La2Ta3Fe5Si7 (P21/c)
functional: ML-r2SCAN
saturation magnetisation μ_0M_s: 0.000 T

Cs2 N4 Re1 Sm1 (#2)
functional: ML-r2SCAN
electron polaron binding energy: 96 meV

Cr2InS4 (C2/m)
functional: ML-r2SCAN
energy separation to the next valence band of the same spin: 0.401 eV

LaYRhCa (Amm2)
functional: ML-r2SCAN
V/N: 29.7 A^3/atom